According to ML-HSE06+SOC, the junction between In0.25Ga0.75As0.6875Sb0.3125 and InAlAs (In fraction 0.875), coherently strained to (001)-oriented InP (remark: this method failed a lab check) has a ΔEc (second layer relative to the first layer) of -0.21 eV.
At the ML-HSE06+SOC level, Ge/In0.5625Al0.1875Ga0.25P on Si0.75Ge0.25(110) (remark: this method failed a lab check) shows a ΔEc (second layer relative to the first layer) of 0.11 eV.
At the ML-HSE06+SOC level, In0.8125Al0.1875As/Si0.03125Ge0.96875 on Si0.75Ge0.25(001) (remark: this method failed a lab check) shows a ΔEc (second layer relative to the first layer) of 0.36 eV.
At the ML-HSE06+SOC level, the junction between InAsP (P fraction 0.5) and In0.6875Al0.125Ga0.1875As0.5P0.5, coherently strained to (001)-oriented InP0.25Sb0.75 (remark: this method failed a lab check) shows a ΔEc (second layer relative to the first layer) of 0.12 eV.